crystal, theory, specific interfacial energy [J/m^2]
YPt2 on InAlP2(001), ML-r²SCAN, 0.17
Sr/BAs(001) Schottky contact, ML-r²SCAN, -1.97